ML-r2SCAN+rVV10 gives Ca2PInS5 [Cmc21] a gap slope with pressure of -26 meV/GPa.
ML-r2SCAN gives tetragonal Cu<sub>3</sub>RuAl<sub>4</sub> [P4/mmm] an elastic constant (C12) of 120 GPa.
ML-r2SCAN shifted to the HSE06 gap predicts that Pb(SCN)Br [Pnma] has a birefringence at long wavelengths of 0.33.
ML-r2SCAN predicts that monoclinic RbCu<sub>2</sub>Mn<sub>2</sub>V<sub>3</sub>O<sub>12</sub> [C2/c] has a lead of parallel spins over the best other order of -6 meV per magnetic atom.